ML-r2SCAN+rVV10 predicts that barium yttrium manganese telluride (Ba2YMnTe5) (Cmc2_1) has a D_calc of 5.52 g/cm3.
ML-r2SCAN+rVV10 and r2SCAN predicts that Ca12Te9SO2 (Pmm2) has a piezoelectric coefficient d_33 maximized over crystal orientation of 6.7 pC/N.